Learned estimates of DFT results for real and hypothetical materials (not calculations).

With ML-r2SCAN, we obtain for largely disordered AlMg on amorphous ZrO2 (remark: a learned potential made the glass; this method failed a lab check) an effective workfunction Φ_eff of 3.51 eV. Calculations on amorphous B66Ta22Si12 with ML-r2SCAN (remark: a learned potential made the glass) yield a ΔE_f of -0.14 eV per atom. Calculations on Ca₂RhZn₂ in Immm with ML-r2SCAN yield a plasma frequency of 4.48 eV. With ML-r2SCAN with HSE06 band edges, we obtain for a F_{O} center in Cr₂O₃ in Pbcn (remark: further charges may be stable) a (+/0) CTL above the VBM of 3.44 eV. Calculations on amorphous Sb16Ge20Te64 with ML-r2SCAN+D3 (remark: a learned potential made the glass) yield a formation energy E_f of 0.03 eV per atom. With ML-r2SCAN, we obtain for Nb3Te on InP(110) an interfacial energy of 0.19 J/m^2. With ML-r2SCAN, we obtain for amorphous As60Sr40 oxide (remark: a learned potential made the glass) a formation energy E_f of -2.39 eV per atom. Calculations on Pd5AuAs8 in F-43m with ML-r2SCAN yield a modulus of elasticity in shear of 20.2 GPa. With ML-r2SCAN, we obtain for amorphous SiO2/HfO2 with an oxide layer of 75% Lu and 25% Eu (remark: a learned potential made the glass; this method failed a lab check; the HfO2 is largely crystalline) a shift in threshold voltage of -0.302 V. Calculations on PdCu₂Al₃(114) in P4/mmm with ML-r2SCAN yield a specific surface energy of 1.21 J/m^2. Calculations on a V_{C} center in Si₈C₇ in C222 with ML-DD-RSH-CAM (remark: further charges may be stable) yield a (+/0) CTL above the VBM of 1.32 eV. With ML-HSE06, we obtain for a Hᵢ center in double perovskite Ca₂MgWO₆ (remark: further charges may be stable) a (0/-) CTL above the VBM of 4.68 eV. Calculations on Mo₂SiO₅ in R-3c with ML-r2SCAN yield a modulus of elasticity in shear of 88 GPa. With ML-r2SCAN, we obtain for SrHf₈Zr₃Ga₆N₄ in I-4 a mean linear CTE at 300 K of 8.0 ppm/°C. With ML-r2SCAN, we obtain for amorphous 82.9SiO₂–7.7B₂O₃–6.6CaO–2.8Ta₂O₅ (mol%) (remark: a learned potential made the glass) an ε_s of 4.61. Calculations on C15H15NO8 in P-1 with ML-r2SCAN+rVV10 yield a m_h* of 11.1 m_e. With ML-HSE06, we obtain for RbKTl2O2 in Cm an estimated energy gap of 2.07 eV. Calculations on amorphous Ge₂₆S₅₆Te₁₈ with ML-r2SCAN+D3 (remark: a learned potential made the glass) yield an estimated electronic gap not counting tail states of 1.78 eV. With ML-r2SCAN, we obtain for Re3CH2 in P-6m2 a compression modulus of 331 GPa. Calculations on CrSbS₄ in C2/m with ML-HSE06 yield an estimated energy gap of 1.34 eV. With ML-r2SCAN with HSE06 band edges, we obtain for PdH on top of Si(001), with B segregation (remark: this method failed a lab check) an electron Schottky barrier of 0.70 eV. Calculations on amorphous Si₁₄Ga₇Sb₈Se₇₁ with ML-HSE06 (remark: a learned potential made the glass) yield an estimated electronic gap not counting tail states of 2.18 eV. Calculations on AcBi₃S₆ in P2₁/m with ML-r2SCAN+rVV10 yield an electron effective mass m* of 0.60 m_e. With ML-r2SCAN, we obtain for Ge₇S₁₀ in R32 (remark: without LO-TO splitting) a maximum zone-center phonon frequency (no LO-TO splitting) of 414 cm-1.